Estimates, from a fitted model

ML-estimated energy gap [eV]
KTbS4: 2.42
Hf$_{0.84}$Zr$_{0.16}$SiO$_{4}$: 7.26
Li0.12CoO1.75I0.25: 2.48
Mo0.97Pd0.03S2: 1.78
K$_{3}$Nb$_{2}$S$_{11}$As: 2.06
orthorhombic KRbS$_{5}$ (#72): 2.49
Na4SO5: 5.06
Mg$_{3}$Cd$_{6}$SeS$_{8}$: 3.02
Cu7SiS5I: 2.20
Na$_{3}$B$_{6}$BrO$_{10}$: 6.13
Cr$_{0.1}$Fe$_{1.9}$AgS$_{3}$: 0.81
LuTiO3: 1.39
Cu$_{0.08}$Hg$_{0.92}$Te: 0.39
CsLa2K3Te5: 2.23
Rb$_{2}$Pd$_{0.22}$Pt$_{0.78}$Br$_{4}$: 1.66
K$_{11}$Tl$_{6}$Cl$_{29}$: 3.15
RhCoO$_{3}$: 1.15
Cs2CdGe2S6: 2.98
Ba$_{2}$Yb$_{0.08}$Lu$_{0.92}$SbO$_{6}$: 4.09
RbNbN$_{2}$: 2.30
In2Ge1.98Si0.02O7: 4.21
BaRu$_{2}$O$_{6}$: 0.39
KInFe$_{2}$I$_{10}$O$_{30}$: 2.47
CsYb(SiSe3)2: 1.68